Values estimated by a neural network for real and hypothetical materials.

We ran ML-r²SCAN+U and HSE06 on ZnCo2O4 (Fd-3m) and found that its maximum polar-mode LO frequency ω$_{LO}$ is 722 cm^-1. When K3NaI2O9 (P-3m1) is calculated with ML-r²SCAN + SOC, the CB spin-splitting coefficient α is 0.0000 eV Å. We ran ML-r2SCAN on orthorhombic La$_{3}$Mg$_{3}$Zr$_{5}$Ga (Cmmm, #65) (remark: probably metallic, and in good metals electrons carry most of the heat) and found that its minimal lattice thermal conductivity (k$_{min}$) is 0.528 W m-1 K-1. When Sr4Si3CN8 (C2/c) (at 300 K) is calculated with ML-r2SCAN, the κ-weighted median phonon speed is 2.93 km s⁻¹. When monoclinic YTiTe$_{2}$ (P2/m, #10) is calculated with ML-r²SCAN+rVV10, the square root of the mean-square Fermi velocity is 2.46 ×10⁵ m/s. We ran ML-r²SCAN+rVV10 with HSE06 band edges on fluorine incorporated on the sulfur sublattice (F$_{S}$) in orthorhombic HfSnS$_{3}$ (Pnma, #62) (growth conditions most conducive to defect formation) (remark: further charges may be stable) and found that its formation energy (charge +1, Fermi level at VBM) is -0.23 eV. We ran ML-r2SCAN on Zn2Ge3WO10 (P1) and found that its maximum d$_{33}$ over all directions is 7.3 pC/N. When orthorhombic Ba$_{4}$S$_{2}$F (Cmcm, #63) is calculated with ML-r2SCAN, the minimum plasma frequency is 0.90 eV.